Rough figures, taken from calculations and perturbed at random.

The top of the highest hop in which the guest moves for diffusion of As-site Te via As vacancies in zinc-blende aluminum arsenide (#216, neutral charge state), according to approximate HSE06, is about 2.2 eV.
Evaluating the top of the highest hop in which the guest moves for diffusion of Si-site As via Si vacancies in fluorite-type nickel disilicide (#225) with approximate r2SCAN gives 1.35 eV.
This section concerns diffusion of Al-site Sn via Al vacancies in zinc-blende aluminum arsenide (#216, 2- charge state), whose top of the highest hop in which the guest moves in approximate r2SCAN is 1.68 eV.
With the approximate r2SCAN functional, the top of the highest hop in which the guest moves for diffusion of Ga-site Zn via Ga vacancies in β-gallium oxide (#12, 4- charge state) (remark: The guest and the vacancy have formal charges of one sign, so they may repel, and be kept together only by the definition) works out to 1.1 eV.
Next is diffusion of Ti-site Mo via Ti vacancies in hcp titanium (#194), where approximate r2SCAN puts the top of the highest hop in which the guest moves at about 0.95 eV.
